Surrogate-model predictions

Calculations on diffusion of the Ni$_{C}$-V$_{C}$ complex in silicon carbide (space group F$\bar{4}$3m, No. 216) (3C, charge state +1) with surrogate r2SCAN yield a migration barrier of 5.33 eV.